Surrogate-model predictions (not calculations).

Q: What does ML-r2SCAN give for tetragonal Ca₄MnS₅ (I4)?
A: The zero-point energy is 35.4 meV/atom.